Surrogate-model predictions

Calculations on Pm-3m ThRh3(110) on Fm-3m Al(111) with surrogate r²SCAN+rVV10 yield a work of separation of 4.7 J/m². With surrogate r²SCAN+rVV10, we obtain for a hexagonal Tc (0001)/hexagonal TaSi<sub>2</sub> (0001) stack a work of separation of 5.5 J/m². With surrogate r²SCAN+rVV10, we obtain for a cubic Laves phase NdMg<sub>2</sub> (111)/cubic TbHg (100) stack a work of separation of 2.3 J/m². Calculations on a hexagonal Re (10-10)/orthorhombic Mo<sub>2</sub>C (010) stack with surrogate r²SCAN+rVV10 yield a work of separation of 5.2 J/m². Calculations on Pnma BaCl2(100) on F-43m ScPtSb(100) with surrogate r²SCAN+rVV10 yield a work of separation of 0.7 J/m². With surrogate r²SCAN+rVV10, we obtain for a cubic RuSi (110)/orthorhombic P (010) stack a work of separation of 1.3 J/m². Calculations on Cd (0001)/N-terminated Ti<sub>3</sub>AlN (111) with surrogate r²SCAN+rVV10 (remark: this method has passed no lab check, and failed one on pairs that react) yield a work of separation of 1.5 J/m². Calculations on an orthorhombic SrSi<sub>6</sub>N<sub>8</sub> (100)/trirutile MgSb<sub>2</sub>O<sub>6</sub> (100) stack with surrogate r²SCAN+rVV10 yield a work of separation of 3.4 J/m².